Al2Te (space group No. 164) by ML-r²SCAN+rVV10 => ΔHf 0.0 eV/atom
GaV2Nb4 (space group No. 141) by ML-r²SCAN => estimated band gap 0.0 eV
Sr9In4Ga2O18 (space group No. 139), B_O center by ML-HSE06 (remark: further charges may be stable) => charge-state transition level (0/+1) referenced to the VBM 2.3 eV
ordered Ba0.5Sr1.5Sc3Bi9S16 (space group No. 166) by ML-r²SCAN => ΔHf -1.1 eV/atom
Cu2BeSiS4 (space group No. 111) by ML-r²SCAN and r²SCAN+rVV10 => high-frequency dielectric constant 6.5
amorphous SiO2/HfO2 with an oxide layer of Ti, at 3.6×10¹⁴ cations/cm² by ML-r²SCAN (remark: a learned potential made the glass; this method failed a lab check; the HfO2 is largely crystalline) => gate threshold voltage shift -0.09 V
V2MgB (space group No. 194), (0001) surface by ML-r²SCAN => OH adsorption energy using the regularized-restored SCAN (r²SCAN) functional -2.6 eV
ZnPt3O7 (space group R-3), at 300 K by ML-r²SCAN+U => isotope-pure lattice thermal conductivity (LTC) 49 W/m-K
melt-quenched amorphous GaAsSe (atomic ratio Ga:As:Se = 21:10:69) by an ML model of a learned potential => density (d) 4.4 g cm⁻³
WSi2 on ZnO(0001) by ML-r²SCAN => interfacial energy γ -0.3 J/m2
Sb(0001) bonded to V2O5(001) by ML-r²SCAN+rVV10 with HSE06 band edges => Schottky barrier height for electrons 0.5 eV
PbSnS2 (space group No. 160), V_S center, at the defect's most favorable μ limit by ML-r²SCAN+rVV10 with HSE06 band edges (remark: further charges may be stable) => formation energy with the Fermi level at midgap 1.3 eV